Machine-learning estimates, not calculations

{"compound": "monoclinic gallia", "system": "F-Li pair (F_O–Li_i)", "method": "ML-predicted HSE06", "binding energy (positive if they attract) (between neutral defects) [eV]": -0.39}